Estimates, from a fitted model

For each compound: ML-estimated Poisson ratio; ML-estimated thermal expansion coefficient α [10⁻⁶/K]; ML-estimated T_m [kelvin]; ML-estimated Debye temperature θ_D [K]
Zr0.4Hf0.6 0.31 6.1 2092 238
Mn2IrC2 0.29 10 1692 409
Rb3CdI2Cl3 0.30 32 767 133
Sr2Hf3Ti2Au3 0.31 12 1471 196
CaSn2As0.7P1.3 0.23 14 1197 270
Ca8In4S3N5 0.23 14 1451 366